{"formula": "La3TeRhO9", "sg": "Pca21", "xc": "ML-r2SCAN", "electronic contribution to the dielectric constant from r2SCAN": 4.71}